Values estimated by a neural network (not simulated directly):

hexagonal F4 Pt1 Sr1 (space group P-6m2, #187) by ML-r2SCAN meta-GGA → compression modulus 78 GPa